Learned estimates of DFT results for real and hypothetical materials (not first-principles results).

[ML-DFT (r2SCAN)] O2Pd9Ga (space group Cmmm): max. plasma freq. = 3.45 eV
[ML-DFT (r2SCAN)] tetragonal Mg2AlGe (space group P4/mmm): max. plasma freq. = 8.18 eV
[ML-DFT (r2SCAN)] hexagonal cobalt(II) sulfide (space group P63/mmc): max. plasma freq. = 3.56 eV
[ML-DFT (r2SCAN)] trigonal TiRe6Ir4S2 (space group P-31m): max. plasma freq. = 4.42 eV